Rough figures, taken from calculations and perturbed at random.

With the approximate HSE06 functional, the association energy for (Be$_{\mathrm{Ga}}$–Mg$_{\mathrm{Ga}}$)′′ formed from Be$_{\mathrm{Ga}}$′ + Mg$_{\mathrm{Ga}}$′ (isolated defects minus complex) for the beryllium–magnesium complex (BeGa–MgGa) in wurtzite GaN (P6$_3$mc, #186) works out to -0.20 eV.
The approximate HSE06 association energy for (Al$_{\mathrm{Ga}}$–Be$_{\mathrm{Ga}}$)′ formed from Al$_{\mathrm{Ga}}^{×}$ + Be$_{\mathrm{Ga}}$′ (isolated defects minus complex) for the aluminum–beryllium complex (AlGa–BeGa) in alpha-GaN is -0.04 eV.
The value we adopt for the approximate HSE06 association energy for E$_F$ at midgap (isolated defects minus complex) of the carbon–hydrogen complex (C$_{\mathrm{As}}$–H$_{\mathrm{i}}$) in cubic AlAs is 1.11 eV.
The approximate r2SCAN functional places the association energy for (B$_{\mathrm{C}}$–vanadium$_{\mathrm{Si}}$)$^{×}$ formed from B$_{\mathrm{C}}$′ + vanadium$_{\mathrm{Si}}^{•}$ (isolated defects minus complex) for a boron dopant on a carbon site paired with a vanadium dopant on a silicon site in 4H-SiC at 0.9 eV.
Approximate HSE06 | the iron–lithium complex (Fe$_{\mathrm{Ga}}$–Li$_{\mathrm{i}}$) in beta-Ga$_2$O$_3$ (C2/m, #12) | association energy for (Fe$_{\mathrm{Ga}}$–Li$_{\mathrm{i}}$)$^{×}$ formed from Fe$_{\mathrm{Ga}}$′ + Li$_{\mathrm{i}}^{•}$ (isolated defects minus complex) | about 0.5 eV
Approximate PBE0 puts the association energy for (v$_{\mathrm{O}}$–H$_{\mathrm{i}}$)$^{•}$ formed from v$_{\mathrm{O}}^{×}$ + H$_{\mathrm{i}}^{•}$ (isolated defects minus complex) for a vacancy of O next to interstitial H in HfSiO4 (I41/amd) (remark: the atom fills the vacancy) at 2.11 eV.
